Estimates, from a fitted model

Columns: ML-estimated band gap [electronvolts]; ML-estimated shear modulus [GPa]; ML-estimated thermal conductivity λ [W/mK]; ML-estimated volume per atom [Å³]
Zr0.5Ni0.5S0.96, 0.64 46.4 3.10 17.0
Bi2Se2.76S0.24, 0.48 19.6 0.77 28
SiPPd, 0.97 61 9.6 16.0
AgHoSe2, 1.80 24.0 0.91 25
LiGa0.45In0.55Te2 [I-42d], 1.84 12.2 2.78 31
HgBr4P2O6 [Pnma], 2.80 9.4 1.17 21
KAlSe2 [C2/c], 3.46 9.5 1.62 29
LiGaB14, 1.87 175 19.9 7.9
Sr2Sb7HO14, 2.95 19.2 1.30 16.7
K3In3Si7S20, 3.15 14.0 1.15 24
Er0.1Nd1.9SO2, 4.24 59 5.4 18.2
AgVO2(SeO3) [Pbcm], 2.07 23.1 1.15 13.5
Ni(SbSe2)2, 0.49 14.8 1.04 24
Cs0.9Na0.1BS3, 3.05 7.8 0.91 25
Na1.3Li0.7ZnBr4, 5.18 7.2 0.65 28
EuPSe4 [P21/c], 1.60 13.2 1.43 27
Eu2CuO5, 1.74 54 4.53 12.6
Tl2Hg2PdBr8 [C2/m], 2.15 7.0 0.340 31
Na1.81Zn0.19O, 3.10 29.1 3.62 14.3
MgMo0.99Cr0.01O4, 4.89 34.8 2.57 13.5
K0.4Ag0.6AuF4, 2.66 11.4 0.80 15.9
W3SO8, 2.30 41.5 5.1 14.9
Tl3Se2NO11, 3.92 12.2 0.94 15.8
KFe(SO3)2 [Pnma], 3.44 21.1 2.11 14.0